Learned estimates of DFT results (not first-principles results):

We ran ML-DFT (r2SCAN) on the Cu-Pd-Mg compound CuPdMg2 (I4) and found that its Drude plasma frequency is 7.4 eV. We ran ML-r2SCAN+rVV10 on a (110)-oriented surface of Sr2SnSe3 (strontium tin selenide) (C2/c) and found that its IP is 4.6 eV. We ran ML-hybrid DFT (HSE06) on SrNa2F6 (Cmcm) and found that its predicted VBM–CBM gap is 3.4 eV. When amorphous La2O3–ZrO2–SiO2 (52.7 mol% La2O3, 26 mol% ZrO2, 21.4 mol% SiO2) is calculated with ML-DFT (r2SCAN) (remark: a learned potential made the glass), the low-frequency dielectric constant is 23. We ran ML-DD-RSH-CAM on nitrogen on the sulfur site in Sr(SCN)2 (C2/c) (remark: further charges may be stable) and found that its acceptor ionization energy (0/−) is 2.6 eV. We ran ML-r2SCAN+rVV10 on the Hf5Sb2Te4 homobilayer (remark: this method failed a lab check) and found that its reversible work of separation per unit interface area is 0.40 J m-2. When Mn3Si2S6 (P-31c) is calculated with ML-DFT (r2SCAN), the formation energy from the elements is -0.9 eV atom⁻¹. We ran ML-hybrid DFT (HSE06) on Ge on As's site in CsAsSe2 (Pbca) (remark: further charges may be stable) and found that its acceptor ionization energy (0/−) is 0.8 eV. We ran ML-r2SCAN+rVV10 on hexagonal NbSe2 (0001)/cubic MgSe (100) (remark: this method failed a lab check) and found that its work of separation (WoS) is 0.4 J m-2. We ran ML-r2SCAN+rVV10 on Rb3BiBr3Cl3 (Pnma) and found that its electron effective mass m* is 2.2 mₑ. When C7H2BrCl4NO (P-1) is calculated with ML-r2SCAN+rVV10, the electron effective mass m* is 5 mₑ. When P21/m Nb2Se3(10-1) on R-3m KPrO2(10-14) is calculated with ML-r2SCAN+rVV10 with HSE06 band edges (remark: this method failed a lab check; 4f levels left out), the n-type Schottky barrier is 3.5 eV. When V(110) on PbWO4(101) (scheelite structure) is calculated with ML-r2SCAN+rVV10 with HSE06 band edges, the n-type Schottky barrier is 1.2 eV. When SrCaBeCl6 (I41/amd) is calculated with ML-r2SCAN and r2SCAN+rVV10, the ion-clamped dielectric constant is 2.8. When IAs4O8F (P4mm) is calculated with ML-hybrid DFT (HSE06), the static dielectric constant is 8. We ran ML-DFT (r2SCAN) on CoMn on top of a-HfO2, with 2 interfacial O atoms per nm² (remark: a learned potential made the glass; this method failed a lab check) and found that its effective work function of the metal on the dielectric is 4.4 eV. We ran ML-r2SCAN+rVV10 on cubic GaAs (110)/tetragonal LaCuOSe (100) (remark: this method failed a lab check) and found that its work of separation (WoS) is 0.6 J m-2. When amorphous Ni46B39H15 (at.%, 2.407 g/cm3) is calculated with ML-DFT (r2SCAN) (remark: a learned potential made the glass), the low-frequency dielectric constant is 15. When F on S's site in GaS (P-6m2) is calculated with ML-r2SCAN+rVV10 with HSE06 band edges (remark: further charges may be stable), the acceptor ionization energy (0/−) is 1.3 eV. We ran ML-r2SCAN+rVV10 on C13H8BrSFNO (P-1) and found that its formation energy from the elements is -0.1 eV atom⁻¹. We ran ML-DFT (r2SCAN) on Hg2Sb2O7 (C2/c) and found that its G-modulus is 62 GPa. We ran ML-r2SCAN with HSE06 band edges on a vacant sulfur site in Ag2ZnSiSe3S (Cm) (under the most favorable growth conditions for the defect) (remark: further charges may be stable) and found that its formation energy for E_F in the middle of the band gap is 1.4 eV. When N on Te's site in Bi2Te2Se (R-3m) is calculated with ML-hybrid DFT (HSE06) (remark: further charges may be stable), the acceptor ionization energy (0/−) is 0.0 eV. We ran ML-r2SCAN with HSE06's shift on amorphous Hf50Ni50 oxynitride with 5% N (remark: a learned potential made the glass; this method failed a lab check) and found that its predicted optical gap E_opt from Tauc extrapolation is 4.2 eV. We ran ML-DFT (PBEsol) on the Hf-Ba-Bi compound Hf7BaBi (P3m1) and found that its B_0 is 67 GPa. When the Zn-Ga compound ZnGa7 (Fm-3m) is calculated with ML-DFT (PBEsol), the ρ(300 K) is 8 uOhm cm. When the (10-2) surface of Y4GaN5 (P21) is calculated with ML-r2SCAN+rVV10, the IP is 3.6 eV. We ran ML-DFT (r2SCAN) on amorphous Zr9Te4S87 (at.%) (remark: a learned potential made the glass) and found that its low-frequency dielectric constant is 7.3. When Zr4GaSn2Te2Se10 (P4mm) is calculated with ML-hybrid DFT (HSE06), the predicted VBM–CBM gap is 0.0 eV. We ran ML-r2SCAN+rVV10 on amorphous TeO2–ZrO2–Ga2O3 (71.6 mol% TeO2, 23.2 mol% ZrO2, 5.3 mol% Ga2O3) (remark: a learned potential made the glass) and found that its density is 5.3 g/cm3. We ran ML-DFT (r2SCAN) on W72Fe28 glass (at.%) (remark: a learned potential made the glass) and found that its formation energy per atom (E_form) is 0.4 eV atom⁻¹. When Mn and Ti on each other's sites in Hg4MnTiO8 (Cmmm) (charge: 0) is calculated with ML-r2SCAN+U, the E_f (close antisite pair) is 0.0 eV.